- AgAl3Te4O16 [I4mm]: ML-r²SCAN+U estimated band gap 0.51 eV
- Zn$_{0.375}$Mg$_{0.625}$Se/Hg$_{0.5}$Cd$_{0.5}$S$_{0.8125}$Te$_{0.1875}$, pseudomorphic on In$_{0.25}$Al$_{0.75}$As(110): ML-HSE06 + SOC (remark: this method failed a lab check) hole barrier from the first layer into the second -0.87 eV
- monolayer ZrS3 on Pt(100): ML-r²SCAN+rVV10 unrelaxed work of separation 2.35 J/m²
- C18H16O3 [P21]: ML-DFT-r2SCAN hole mass 10.5 m_e